These calculated values have been blurred a little, so none is exact

When C_O–Y_Hf in monoclinic HfO2 (space group P21/c, #14) is calculated with approximate HSE06 hybrid DFT, the pairing energy for (C_O–Y_Hf)^2+ from C_O^3+ + Y_Hf^1- (isolated defects minus complex) is 1.32 eV.
When B_Ga–S_N in α-GaN is calculated with approximate HSE06 hybrid DFT, the pairing energy for (B_Ga–S_N)^1+ from B_Ga^0 + S_N^1+ (isolated defects minus complex) is 0.9 eV.
We ran approximate HSE06 hybrid DFT on Se_Si–Te_Si in diamond cubic Si and found that its pairing energy for (Se_Si–Te_Si)^0 from Se_Si^0 + Te_Si^0 (isolated defects minus complex) is 1.42 eV.
We ran approximate HSE06 hybrid DFT on Zn_Al–H_i in corundum (Al2O3) and found that its (2+/1+) level relative to the valence band maximum is 0.51 eV.
When Ga_Zr–Ta_Zr in m-ZrO2 is calculated with approximate HSE06 hybrid DFT, the pairing energy for (Ga_Zr–Ta_Zr)^1- from Ga_Zr^1- + Ta_Zr^0 (isolated defects minus complex) is 0.57 eV.
When B_Si–C_Si in alpha-quartz SiO2 is calculated with approximate HSE06 hybrid DFT, the pairing energy for (B_Si–C_Si)^0 from B_Si^0 + C_Si^0 (isolated defects minus complex) is 1.25 eV.
We ran approximate HSE06 hybrid DFT on La on Zr's site next to Mg on Hf's site in HfZrO4 (space group Pc) (an ordered alloy) (remark: the host may rearrange around La_Zr–Mg_Hf(0); the host may rearrange around La_Zr–Mg_Hf(-1)) and found that its (0/1−) level relative to the valence band maximum is 1.22 eV.
We ran approximate HSE06 hybrid DFT on Zr_In–V_O in bixbyite In2O3 (space group Ia-3, #206) and found that its (3+/2+) level relative to the valence band maximum is 2.01 eV.